Neural-network predictions (not simulated directly):

With ML-r2SCAN+rVV10, we obtain for IrMn2S6 (space group P-1) a hole effective mass mp* of 1.35 mₑ.